| Formula | Symmetry | Case | Functional | Defect formation energy [eV] |
|---|---|---|---|---|
| tetragonal Zn4Au4Na5 | I4/m | V_Na^0 center, sodium chemical potential at its upper limit | ML-DFT (r2SCAN) | 0.96 |
| Zr6GaC4 | Cmcm | neutral Ga vacancy, Ga-rich | ML-DFT (r2SCAN) | 2.70 |
| NdAuS3 | Pnma | neutral Nd vacancy, Nd-rich | ML-DFT (r2SCAN) | 8.16 |
| tetragonal V4Mn5Mg7O16 | P4mm | Vac_O^0 center, oxygen chemical potential at its upper limit | ML-DFT (r2SCAN) | 5.53 |
| orthorhombic Ta2LiRbTe2O12 | Imm2 | V_O^0 center, oxygen chemical potential at its upper limit | ML-hybrid DFT (HSE06) | 2.27 |
| trigonal Zn7NiO8 | P3m1 | V_Zn^0 center, zinc chemical potential at its upper limit | ML-DFT (r2SCAN) | 5.00 |
| monoclinic Fe2GaMg3 | P21 | V_Fe^0 center, iron chemical potential at its upper limit | ML-DFT (r2SCAN) | 0.63 |
| tetragonal Co2Al2BaSi3O12 | I41/acd | V_O^0 center, oxygen chemical potential at its upper limit | ML-r²SCAN+U | 6.27 |
| tetragonal Li5SbTe | P4/mmm | V_Te^0 center, tellurium chemical potential at its upper limit | ML-r²SCAN+rVV10 | 4.15 |
| triclinic Au2Ag9Ga4Y3 | P1 | V_Y^0 center, yttrium chemical potential at its upper limit | ML-DFT (r2SCAN) | 2.86 |
| rhombohedral Bi3Ba7CsTe3 | R3 | V_Te^0 center, tellurium chemical potential at its upper limit | ML-r²SCAN+rVV10 | 4.56 |
| cubic Ta8Al8Nd3Hg13O48 | F-43m | V_O^0 center, oxygen chemical potential at its upper limit | ML-DFT (r2SCAN) | 2.19 |
| NaTaO3 | P4/mbm | neutral O vacancy, O-rich | ML-DFT (r2SCAN) | 6.07 |
| tetragonal AgBaSF | P4/nmm | V_F^0 center, fluorine chemical potential at its upper limit | ML-DFT (r2SCAN) | 6.45 |
| BaMg3Au | P21/m | neutral Ba vacancy, Ba-rich | ML-DFT (r2SCAN) | 1.99 |
| monoclinic NpCe2Rb2S6 | C2/m | V_Np^0 center, neptunium chemical potential at its upper limit | ML-r²SCAN+rVV10 | 5.97 |
| monoclinic CaAg2GeO4 | Pc | V_O^0 center, oxygen chemical potential at its upper limit | ML-hybrid DFT (HSE06) | 2.88 |
| tetragonal Au2IrHf6 | I4/mcm | V_Au^0 center, gold chemical potential at its upper limit | ML-DFT (r2SCAN) | 2.75 |
| orthorhombic Ca2GeO4 | Pbam | V_O^0 center, oxygen chemical potential at its upper limit | ML-DFT (r2SCAN) | 5.43 |
| rhombohedral Fe3P4O16 | R-3m | V_O^0 center, oxygen chemical potential at its upper limit | ML-r²SCAN+U | 0.36 |
| rhombohedral Hf2La5Se4O8 | R3m | V_O^0 center, oxygen chemical potential at its upper limit | ML-DFT (r2SCAN) | 5.79 |
| monoclinic SnHgNa2TeS3 | Cm | V_Na^0 center, sodium chemical potential at its upper limit | ML-r²SCAN+rVV10 | 2.84 |
| orthorhombic Rh3CaP2 | Pmna | V_Ca^0 center, calcium chemical potential at its upper limit | ML-DFT (r2SCAN) | 3.43 |
| monoclinic NbTaC | C2/m | V_C^0 center, carbon chemical potential at its upper limit | ML-DFT (r2SCAN) | 2.99 |